Estimates from a network trained on simulations for real and hypothetical materials (not first-principles results).

Formula	Symmetry	Theory	avg. Im ε_inter for λ from 800 to 2500 nm
Sr2Pt6SiS	R-3m	ML-r2SCAN meta-GGA	26.6
Rh2W	Pnma, #62	ML-r2SCAN meta-GGA	55.4
cubic Laves phase UOs2	-	ML-r2SCAN meta-GGA	73.4
Al4Sb2AsB	P2/m, #10	ML-r2SCAN meta-GGA	8.3
Ti4CoIr3	I4/mmm, #139	ML-r2SCAN meta-GGA	32.3
TaNi4Sb3	R-3m, #166	ML-r2SCAN meta-GGA	36.5
Er2MnSi2	C2/m, #12	ML-r2SCAN meta-GGA	23.9
ZnAlSb2	I-42d, #122	ML-r2SCAN+rVV10	10.5
WRhCo2	Ama2, #40	ML-r2SCAN meta-GGA	49.5
Y2CoNi	P21/c, #14	ML-r2SCAN meta-GGA	36.9
NiPtZnAl	P4mm, #99	ML-r2SCAN meta-GGA	22.0
CuGa2Si2	P-4m2	ML-r2SCAN meta-GGA	24.0
HfPt4	Pna21	ML-r2SCAN meta-GGA	42.5
CaCr2Al	Amm2, #38	ML-r2SCAN meta-GGA	23.2
Ti4CuRu3	P-3m1, #164	ML-r2SCAN meta-GGA	34.6
Mg6CoPd2Au	R3, #146	ML-r2SCAN meta-GGA	46.3
Pt9In2Sb	P4/mmm, #123	ML-r2SCAN meta-GGA	29.7
La3Mg11PtRh2Au	C2/m, #12	ML-r2SCAN meta-GGA	44.4
Pd2ZrGa	Pmmn, #59	ML-r2SCAN meta-GGA	26.2
Sr3Sb5	P-1	ML-r2SCAN+rVV10	18.0
Ga6CoIr2Rh21	R-3m, #166	ML-r2SCAN meta-GGA	81.4
Mg8CuIn2	Immm, #71	ML-r2SCAN meta-GGA	46.3
SrCu6Sb2	P4/mmm, #123	ML-r2SCAN meta-GGA	24.3
CaSn3Ge3	P21/m	ML-r2SCAN meta-GGA	11.5